Estimates for ideal, clean interfaces

surrogate r2SCAN+rVV10 run on CoGa3(001)/Ba5Sb4(201) interface (remark: this method failed a lab check: work of separation) finished: work of separation = 1.7 J/m^2
surrogate r2SCAN+rVV10 run on film of Cd(0001) on O-terminated PdCoO2(0001) (remark: this method has passed no lab check, and failed one on pairs that react) finished: work of separation = 2.5 J/m^2
surrogate r2SCAN+rVV10 run on Na(100)/Ru2B3(10-10) interface finished: work of separation = 1.57 J/m^2
surrogate r2SCAN+rVV10 run on Fm-3m Li2Te(110) on Pnma YAlO3(001) finished: work of separation = 0.8 J/m^2
surrogate r2SCAN+rVV10 run on Bi(0001)/AlAs(111)B interface (remark: this method failed a lab check: work of separation) finished: work of separation = 0.61 J/m^2
surrogate r2SCAN+rVV10 run on Re(10-10)/PbCl2(100) interface (remark: this method failed a lab check: work of separation) finished: work of separation = 1.31 J/m^2
surrogate r2SCAN+rVV10 run on LaPt2(111)/Ba3P2O8(0001) interface (remark: this method failed a lab check: work of separation) finished: work of separation = 1.42 J/m^2
surrogate r2SCAN+rVV10 run on CoGa3(100)/MnPt(001) interface finished: work of separation = 3.45 J/m^2
surrogate r2SCAN+rVV10 run on film of Cu3Au(111) on MgCO3(10−14) (remark: this method failed a lab check: a work of adhesion's change between two substrates) finished: work of separation = 0.49 J/m^2
surrogate r2SCAN+rVV10 run on ThO2(111)/WS2(0001) interface finished: work of separation = 0.52 J/m^2
surrogate r2SCAN+rVV10 run on TiAl(110)/Ca2Ge(001) interface (remark: this method failed a lab check: work of separation) finished: work of separation = 1.43 J/m^2
surrogate r2SCAN+rVV10 run on Pm-3m HfRu(110) on Fm-3m PtSn2(110) finished: work of separation = 3.39 J/m^2
surrogate r2SCAN+rVV10 run on I4/mmm BaO2(110) on Pna21 ZnSiN2(010) finished: work of separation = 0.81 J/m^2
surrogate r2SCAN+rVV10 run on Mo(110)/Sn(110) interface finished: work of separation = 2.99 J/m^2
surrogate r2SCAN+rVV10 run on NaInS2(10-14)/GaP(110) interface finished: work of separation = 0.67 J/m^2
surrogate r2SCAN+rVV10 run on Tb(0001)/SrSn(001) interface finished: work of separation = 1.6 J/m^2